Machine-learning estimates, not calculations

Compound & Theory & Remark & Work of separation [J/m²] \\
\hline
Pbcn V2C(010) on Cmcm Al2TiO5(010) & surrogate r²SCAN+rVV10 & this method failed a lab check: work of separation & 2.06 \\
rhombohedral PdCoO2(0001)/cubic pyrochlore Ca2Ta2O7(110) junction & surrogate r²SCAN+rVV10 & this method failed a lab check: work of separation & 1.2 \\
full-Heusler Co2FeAl(100)/cubic TaC(100) junction & surrogate r²SCAN+rVV10 & - & 3.14 \\
trigonal Hf2N2S(01-11)/orthorhombic InPO4(010) junction & surrogate r²SCAN+rVV10 & - & 1.12 \\
monoclinic Hf2Te(001)/trigonal ThCu2P2(10-11) junction & surrogate r²SCAN+rVV10 & this method failed a lab check: work of separation & 1.23 \\
orthorhombic Fe3C(010)/face-centered cubic Pt(110) junction & surrogate r²SCAN+rVV10 & - & 5.23 \\
fcc Cu(110)/face-centered cubic Rh(110) junction & surrogate r²SCAN+rVV10 & - & 4.04 \\
Ni(111) on PtSi(210) (MnP structure) & surrogate r²SCAN+rVV10 & this method has passed no lab check, and failed one on pairs that react & 3.04 \\
I-42d AgAlS2(103) on F-43m GaAs(110) & surrogate r²SCAN+rVV10 & - & 0.74 \\
tetragonal Ir3Si(101)/W5Si3-type V5Si3(110) junction & surrogate r²SCAN+rVV10 & - & 5.39 \\
trigonal CaCd2P2(10-11)/hexagonal BaAgP(0001) junction & surrogate r²SCAN+rVV10 & - & 0.79 \\
cubic OsSi(100)/tetragonal K2PtCl4(001) junction & surrogate r²SCAN+rVV10 & - & 0.42 \\
P6/mmm NdGa2(0001) on P-1 HfZrO4(110) [baddeleyite (110)] & surrogate r²SCAN+rVV10 & this method failed a lab check: work of separation & 1.85 \\
cubic RhSi(111)/cubic Ca(111) junction & surrogate r²SCAN+rVV10 & - & 3.06 \\
Ru(0001) on Na2O(111) (antifluorite structure) & surrogate r²SCAN+rVV10 & this method failed a lab check: a work of adhesion's change between two substrates & 0.76 \\
CuAu(101) on tungsten carbide-structured MoC(10−11) & surrogate r²SCAN+rVV10 & this method has passed no lab check, and failed one on pairs that react & 2.84 \\